Values estimated by a neural network for known or invented materials (not simulated directly).

Calculations on monoclinic Cl8LaNaPb2 (P2/m) with ML-r2SCAN+rVV10 shifted to the HSE06 gap yield an optical anisotropy Δn (589 nm) of 0.056.
With ML-r2SCAN+rVV10 shifted to the HSE06 gap, we obtain for rhombohedral I6KLaNa2 (R3) an optical anisotropy Δn (589 nm) of 0.0054.
With ML-r2SCAN+U shifted to the HSE06 gap, we obtain for monoclinic Fe2O7Ti2 (C2/m) an optical anisotropy Δn (589 nm) of 0.086.
With ML-r2SCAN+rVV10 shifted to the HSE06 gap, we obtain for monoclinic C14H8NiN8 (Cc) an optical anisotropy Δn (589 nm) of 0.31.
With ML-r2SCAN+rVV10 shifted to the HSE06 gap, we obtain for orthorhombic Cl8OPRe (Pnma) an optical anisotropy Δn (589 nm) of 0.247.
Calculations on KPbBrF2 (Cmcm) with ML-r2SCAN shifted to the HSE06 gap yield an optical anisotropy Δn (589 nm) of 0.076.
Calculations on triclinic C16H30Si2 (P-1) with ML-r2SCAN+rVV10 shifted to the HSE06 gap yield an optical anisotropy Δn (589 nm) of 0.211.
With an ML model of an independent-particle absorption spectrum (r2SCAN, shifted to HSE06's gap), we obtain for Na2BeGeSe4 (I-4) an optical anisotropy Δn (589 nm) of 0.096.
Calculations on monoclinic Br8MnPbSr2 (P2/m) with ML-r2SCAN+U+rVV10 shifted to the HSE06 gap yield an optical anisotropy Δn (589 nm) of 0.058.
With ML-r2SCAN shifted to the HSE06 gap, we obtain for Ca2Ga2O5 (P1) an optical anisotropy Δn (589 nm) of 0.032.
With ML-r2SCAN shifted to the HSE06 gap, we obtain for BaSrMgSn3F12 (C2/m) an optical anisotropy Δn (589 nm) of 0.065.
With ML-r2SCAN shifted to the HSE06 gap, we obtain for trigonal CaMgMo2O8 (P-3m1) an optical anisotropy Δn (589 nm) of 0.048.
Calculations on Li2HfF6 (P-31m) with ML-r2SCAN+rVV10 shifted to the HSE06 gap yield an optical anisotropy Δn (589 nm) of 0.0099.
Calculations on tetragonal Cr2O8PaRb (I-4m2) with ML-r2SCAN shifted to the HSE06 gap yield an optical anisotropy Δn (589 nm) of 0.127.
Calculations on orthorhombic Er4S15Sc2Te3 (Pbcn) with ML-r2SCAN+rVV10 shifted to the HSE06 gap yield an optical anisotropy Δn (589 nm) of 0.26.
Calculations on trigonal F7Lu3Te (P3m1) with ML-r2SCAN shifted to the HSE06 gap + SOC yield an optical anisotropy Δn (589 nm) of 0.088.
Calculations on trigonal Ac2HfMg2O12Ru (P312) with ML-r2SCAN shifted to the HSE06 gap yield an optical anisotropy Δn (589 nm) of 0.250.
Calculations on triclinic K4NpPd2S11Sc3 (P1) with ML-r2SCAN shifted to the HSE06 gap yield an optical anisotropy Δn (589 nm) of 0.61.
With ML-r2SCAN+rVV10 shifted to the HSE06 gap, we obtain for triclinic Ge30H44MnS2Sb2 (P-1) an optical anisotropy Δn (589 nm) of 0.204.
With ML-r2SCAN shifted to the HSE06 gap, we obtain for LiAgAl2Te4 (Pc) an optical anisotropy Δn (589 nm) of 0.026.
Calculations on hexagonal ReSeTe (P-6m2) with ML-r2SCAN shifted to the HSE06 gap + SOC yield an optical anisotropy Δn (589 nm) of 0.90.
Calculations on rhombohedral Rb4S8ScY3 (R-3m) with ML-r2SCAN shifted to the HSE06 gap yield an optical anisotropy Δn (589 nm) of 0.117.
With ML-r2SCAN+rVV10 shifted to the HSE06 gap, we obtain for monoclinic As2MnS4 (P21/c) an optical anisotropy Δn (589 nm) of 0.35.
Calculations on monoclinic Cs2Cu3F8 (C2/m) with ML-r2SCAN shifted to the HSE06 gap yield an optical anisotropy Δn (589 nm) of 0.049.
Calculations on orthorhombic F6MoRbZn (Imma) with ML-r2SCAN+U shifted to the HSE06 gap yield an optical anisotropy Δn (589 nm) of 0.0192.
With ML-r2SCAN shifted to the HSE06 gap, we obtain for monoclinic LaO3Sc (P21/m) an optical anisotropy Δn (589 nm) of 0.053.
With ML-r2SCAN shifted to the HSE06 gap, we obtain for triclinic Ag6Mo10S33 (P-1) an optical anisotropy Δn (589 nm) of 0.38.
With ML-r2SCAN+U shifted to the HSE06 gap, we obtain for triclinic CoNbO8SrTa (P-1) an optical anisotropy Δn (589 nm) of 0.227.
Calculations on orthorhombic Al2BiNdO6 (Imm2) with ML-r2SCAN+rVV10 shifted to the HSE06 gap yield an optical anisotropy Δn (589 nm) of 0.043.
With an ML model of an independent-particle absorption spectrum (r2SCAN, shifted to HSE06's gap), we obtain for triclinic Ag2AlGaSiTe6 (P-1) an optical anisotropy Δn (589 nm) of 0.220.
With ML-r2SCAN+rVV10 shifted to the HSE06 gap, we obtain for C16H24Te2N2O4 (Cc) an optical anisotropy Δn (589 nm) of 0.247.
With ML-r2SCAN+rVV10 shifted to the HSE06 gap, we obtain for C6H14F2FeBrO5 (P-1) an optical anisotropy Δn (589 nm) of 0.089.